Estimated by a model fitted to DFT

compound & space group & system & method & result \\
\hline
zircon, ZrSiO4 & - & Se_int with charge +2 & surrogate HSE06 & kinetic barrier to long-range diffusion 0.82 eV \\
wurtzite GaN & P63mc & C on the N site next to substitutional Cu on the Ga sublattice & ML-HSE06 & binding energy when E_F lies at the valence band's top 4.31 eV \\
diamond cubic Si & Fd-3m & first-neighbour pair formed by a single Fe interstitial and N at a site normally held by Si & ML-HSE06 & binding energy (positive if they attract) (between neutral defects) 1.31 eV \\
sinoite (Si2N2O) & - & 1NN complex of B on the Si sublattice with the Ta-on-Si substitution & ML-HSE06 & complex binding energy for total charge -1 0.47 eV \\